Machine-learning estimates for materials that may not exist (not calculations).

Calculations on nickel pernitride (NiN2) [C2/c] (temperature: 300 K) with ML-r²SCAN yield a κL (isotopically pure) of 32 W/(m K).